Estimates only: a machine-learned model predicted what each named method would give, and no value below is a calculation or measurement. Some random noise has been added.

The predicted interfacial work of separation for β-gallia-type Ga2O3(100) coated with Tl(0001), with 2.1 H atoms per square nanometre at the boundary (remark: this method failed a lab check: a work of adhesion's change between two substrates), using ML-predicted r2SCAN+rVV10, is 0.55 J/m2.
Note that the ML-predicted r2SCAN work of separation after relaxation for the Ir(111)-on-polar orthorhombic hafnia-type HfO2(110) interface carrying H at 2.7 atoms per nm² (remark: not checked against measurements) is about 1.06 J/m2.
The short answer is that the ML-predicted r2SCAN relaxed work of separation (impurity left on the energetically preferred surface) for the NiAl(110)/aluminium diboride-type YB2(10-11) interface with 6.3 Al atoms per square nanometre (remark: not checked against measurements) is 2.1 J/m².
The ML-predicted HSE06 data give the trapping energy (energy released when the neutral cluster binds one more neutral interstitial) for the complex formed when an extra Ta atom between lattice sites joins the vacancy-centred Zn3V cluster in silicon as 2.50 eV.
For a film of Sn(100) on tugarinovite-type MoO2(010) with 10.2 C atoms per square nanometre at the interface (remark: this method has passed no lab check, and failed one on pairs that react), the relaxed work of adhesion at the ML-predicted r2SCAN+rVV10 level of theory is about 0.48 J/m².
If ML-predicted HSE06 is used for the S-on-Ge substitution adjacent to the S interstitial in germanium (remark: all defects neutral), the resulting pairwise binding energy is 1.6 eV.
Within the ML-predicted HSE06 approximation, the pair stabilization energy (energy saved by combining two neutral defects into a neutral complex) for the nearest-neighbour configuration of the S_Sb substitutional defect and a single Ag interstitial in zinc-blende GaSb takes the value -0.23 eV.
When the defect in Ge made by adding the Ta interstitial to the vacancy-dopant cluster C3V is treated with ML-predicted HSE06, the incremental binding energy (separate cluster and interstitial minus the combined complex, all neutral) is 5.9 eV.
